Rough figures, taken from calculations and perturbed at random

monoclinic HfO2 [P21/c], S on the O site next to an Y atom occupying a Hf site by approximate HSE06 (remark: a level of S_O–Y_Hf may be missing) -> binding energy (positive if they attract) (Fermi level at the conduction band's bottom) 0.27 eV